Output of a DFT surrogate for materials that may not exist

ML-r²SCAN+rVV10 run on amorphous Si74Co26 oxynitride with 7% N (remark: a learned potential made the glass) finished: elastic modulus = 74 GPa